Surrogate-model predictions for real and hypothetical materials:

Formula	Space group	System	Method	Remark	Result
Ba5P3F	I4/mcm	barium vacancy hopping, ion charge: 2, path: the easiest	ML-r2SCAN+rVV10 on a learned potential's paths	-	migration barrier 0.64 eV
a-SiO2-TiO2-GeO2 (molar ratio 65:23:12)	-	-	ML-r2SCAN+rVV10	a learned potential made the glass	formation energy -2.88 eV/atom
Ca3HfZr2N6	C2/m	magnesium atom occupying a hafnium lattice site (Mg_Hf)	ML-hybrid DFT (HSE06)	further charges may be stable	transition level above valence band (+1/0) 0.01 eV
junction between SrTiO3 and Ca0.5Pb0.5Hf0.5Ge0.5O3, strained to LaScO3 (001)	-	-	an ML model of a dielectric-dependent hybrid + SOC	this method failed a lab check	electron barrier from the first layer into the second 1.75 eV
CaZr2Ge8Ir	Amm2	(013) surface	ML-DFT (r2SCAN)	-	surface energy 1.06 J/m²
2L-AgC2P2H2S2Cl	-	-	ML-r2SCAN+rVV10	this method failed a lab check	work of separation 0.275 J/m²
Mg4P2IBr	I-42m	-	ML-r2SCAN+rVV10	without LO-TO splitting	highest zone-center phonon frequency 394 cm⁻¹
amorphous Cr90La10 oxide	-	-	ML-r2SCAN+rVV10	a learned potential made the glass	formation energy -2.19 eV/atom
RhAlS3	Cc	antisite sulfur on the rhodium sublattice (S_Rh)	ML-r2SCAN+rVV10 with HSE06 band edges	further charges may be stable	transition level above valence band (0/-1) 1.10 eV
Co2Cl3F	C2/m	-	ML-r2SCAN+U+rVV10	-	estimated band gap 3.19 eV
FeVF6	R-3	-	ML-r2SCAN+U and HSE06	-	electronic permittivity 2.65
Cu(110)/ML MoS2 junction	-	-	ML-r2SCAN+rVV10 with HSE06 band edges	this method failed a lab check	electron barrier 0.49 eV